Machine-learning estimates for possibly hypothetical materials (not first-principles results)

ML-r2SCAN+rVV10 run on SeO₂F₂ [P4₁2₁2, tetragonal] finished: mean electron effective mass = 0.88 electron masses
ML-DFT (r2SCAN) run on Ag₂CaZnF₈ [Cc, monoclinic] finished: mean electron effective mass = 17.6 electron masses
ML-DFT (r2SCAN) run on Fr₂TlLaF₆ [Fm3̄m, cubic] finished: mean electron effective mass = 0.96 electron masses
ML-DFT (r2SCAN) run on C₂Ta₂O₈(SO₄) [P1̄, triclinic] finished: mean electron effective mass = 3.3 electron masses
ML-DFT (r2SCAN) run on K₄PSeF₁₆ [R3̄m, rhombohedral] finished: mean electron effective mass = 21.6 electron masses
ML-DFT (r2SCAN) run on SrAc₄Al₄TiO₁₅ [Cmmm, orthorhombic] finished: mean electron effective mass = 2.51 electron masses
ML-DFT (r2SCAN) run on TiSnSiO₆ [P3̄1c, trigonal] finished: mean electron effective mass = 1.49 electron masses
ML-DFT (r2SCAN) run on BaNbSbO₆ [P6₃/mcm, hexagonal] finished: mean electron effective mass = 0.92 electron masses
ML-DFT (r2SCAN) run on Y(SH)S [Pc, monoclinic] finished: mean electron effective mass = 0.89 electron masses
ML-r2SCAN+U run on MoFe(PS₄)₂ [P1, triclinic] finished: mean electron effective mass = 4.8 electron masses
ML-r2SCAN+rVV10 run on C6H8BaN6O8 [P-1] finished: mean electron effective mass = 8.1 electron masses
ML-HSE06 with spin-orbit coupling where it matters, over all directions run on InAsO4 [Pnnm] finished: mean electron effective mass = 0.32 electron masses
ML-r2SCAN+rVV10 run on CsRb₂KBr₄ [P2/m, monoclinic] finished: mean electron effective mass = 0.39 electron masses
ML-r2SCAN+rVV10 run on Cs₂HF [R3̄m, rhombohedral] finished: mean electron effective mass = 0.61 electron masses
ML-r2SCAN+rVV10 run on Rb8Hf3PtBr8Cl16 [P-1] finished: mean electron effective mass = 4.1 electron masses
ML-r2SCAN+U run on double perovskite Sr₂InOsO₆ finished: mean electron effective mass = 2.22 electron masses
ML-DFT (r2SCAN) run on RbCeO₃Cl [P2₁/m, monoclinic] finished: mean electron effective mass = 45 electron masses
ML-DFT (r2SCAN) run on CsKTcF₆ [P3̄1c, trigonal] finished: mean electron effective mass = 41 electron masses
ML-r2SCAN+rVV10 run on Hg(ClSe₄)₂·6H₂O [P3̄m1, trigonal] finished: mean electron effective mass = 0.87 electron masses
ML-DFT (r2SCAN) run on Na₂ZrTeO₆ [R3̄, rhombohedral] finished: mean electron effective mass = 0.63 electron masses
ML-DFT (r2SCAN) run on Cs₄SiTe₄ [P4̄3m, cubic] finished: mean electron effective mass = 1.05 electron masses
ML-DFT (r2SCAN) run on Pm₄Zr₂Se₅S₅ [Pnma, orthorhombic] finished: mean electron effective mass = 0.86 electron masses
ML-DFT (r2SCAN) run on Rb₂BePu₃O₁₂ [Pnnm, orthorhombic] finished: mean electron effective mass = 5.7 electron masses
ML-r2SCAN+rVV10 run on InAuBrCl₂ [C2/m, monoclinic] finished: mean electron effective mass = 0.63 electron masses